* Pb₀.₅Ba₀.₅TiO₃/BaSn₀.₅Hf₀.₅O₃ heterojunction grown on SrZr₀.₅Hf₀.₅O₃(001): an ML model of a dielectric-dependent hybrid with spin–orbit coupling (remark: this method failed a lab check) hole barrier from Ba₀.₅Pb₀.₅TiO₃ into BaHf₀.₅Sn₀.₅O₃ 1.2 eV
* Sn₂Cs₂O₃ (R-3m, No. 166): ML-DD-r2SCANH with spin-orbit coupling estimated electronic band gap 2.4 eV
* amorphous zirconium-carbon-oxygen (8 at.% Zr, 85 at.% C and 7 at.% O, 2.672 g/cc): ML-r2SCAN+rVV10 (remark: a learned potential made the glass) per-atom formation energy 0.2 eV per atom
* GaP/Al₀.₁₈₇₅Ga₀.₈₁₂₅As₀.₈₇₅P₀.₁₂₅ heterojunction grown on Al₀.₁₈₇₅Ga₀.₈₁₂₅As₀.₁₂₅P₀.₈₇₅(001): ML-HSE06 with spin–orbit coupling (remark: this method failed a lab check) hole barrier from GaP into Al₀.₁₈₇₅Ga₀.₈₁₂₅As₀.₈₇₅P₀.₁₂₅ -0.5 eV
* ScSiSn (P6₃/mmc, No. 194), (11-20) face: ML-GGA-PBEsol work function Φ 4.1 eV
* ZrNi₈ (F-43m, No. 216): ML-r²SCAN estimated electronic band gap 0.0 eV
* HgLi4Bi4Te (R3m), N on Te's site: ML-HSE (remark: further charges may be stable) acceptor ionization energy (-/0) 0.0 eV
* amorphous Ti₂₈.₈P₃.₉O₆₇.₃: ML-r2SCAN+rVV10 (remark: a learned potential made the glass) volumetric mass density 3.7 g cm⁻³
* Sn(SO₄)₂ (tin(IV) sulfate) (F-43m, No. 216): ML-r2SCANh (remark: without LO-TO splitting) maximum zone-center phonon frequency (no LO-TO splitting) 1367 cm-1
* crystalline ScZrN2 on amorphous ZrO2: ML-r²SCAN (remark: a learned potential made the glass) work of separation with slabs frozen at the interface geometry 2.4 J/m2
* amorphous Al₂₇.₈Si₆.₇Sr₅.₂O₆₀.₃: ML-r2SCAN+rVV10 (remark: a learned potential made the glass) volumetric mass density 3.1 g cm⁻³
* amorphous Ge83B17 oxynitride with 20% N: ML-r2SCAN+rVV10 (remark: a learned potential made the glass) volumetric mass density 3.8 g cm⁻³
* Ba6Zr13Te8As13 (Pmm2): ML-r²SCAN plasma energy ħω_p 2.2 eV
* PbRa₄Cl₁₀ (R-3m, No. 166): ML-r2SCAN+rVV10 effective mass of electrons 1.3 m_0
* interface between Tl (0001) and Si₃N₄ (0001) (α-silicon nitride structure): ML-r2SCAN+rVV10 (remark: this method failed a lab check) work of separation (WoS) 0.8 J/m2
* Al₃Fe₄Si (P-1, No. 2), (100) face: ML-RPBE adsorption energy of atomic oxygen at the GGA-RPBE level -1.2 eV
* Al3Sc(111) on TaN-ended Ta2N(11−21) (ε-Fe2N structure): ML-r2SCAN+rVV10 (remark: this method failed a lab check) work of separation (WoS) 3.1 J/m2
* ZnCdS₂ (Pmc2₁, No. 26), magnesium at the cadmium position (Mg_Cd): ML-HSE (remark: further charges may be stable) (0/+) level relative to the valence band maximum 0.0 eV
* Mo3O6(BO3)2 (P-3): ML-r²SCAN estimated electronic band gap 2.5 eV
* 1L-ZrNCl on a Hf (10-10) electrode: ML-r2SCAN+rVV10 unrelaxed interfacial cleavage energy 1.2 J/m2
* VMn₂CaPO₁₀ (C2/m, No. 12): ML-r2SCAN+U shear modulus 49 GPa
* Zn0.625Cd0.375S0.9375Te0.0625/Si0.71875Ge0.28125 on InP(001): ML-HSE06 with spin–orbit coupling (remark: this method failed a lab check) electron barrier from Zn₀.₆₂₅Cd₀.₃₇₅S₀.₉₃₇₅Te₀.₀₆₂₅ into Si₀.₇₁₈₇₅Ge₀.₂₈₁₂₅ -0.3 eV
* VMn on amorphous Al2O3 with 4.5 O/nm² between them: ML-r²SCAN (remark: a learned potential made the glass) work of separation with slabs frozen at the interface geometry 2.4 J/m2
* film of cubic SrF₂ (111) on hexagonal BN (0001): ML-r2SCAN+rVV10 (remark: this method failed a lab check) work of interfacial separation 0.3 J/m2